Estimated by a model fitted to DFT

crystal	method	remark	result
C(110) [Fd-3m]/CoSb3(110) [Im-3]	estimated r²SCAN+rVV10	-	work of separation per unit area 2.66 J/m²
interface between CuPd(110) and monazite-structured LaPO4(010)	estimated r²SCAN+rVV10	this method failed a lab check: a work of adhesion's change between two substrates	interface separation energy 0.74 J/m²
Na(110) [Im-3m]/ZnAl2O4(110) [Fd-3m]	estimated r²SCAN+rVV10	this method failed a lab check: work of separation	work of separation per unit area 1.21 J/m²
HfTe3(001) [P21/m]/ScPt(111) [Pm-3m]	estimated r²SCAN+rVV10	-	work of separation per unit area 1.51 J/m²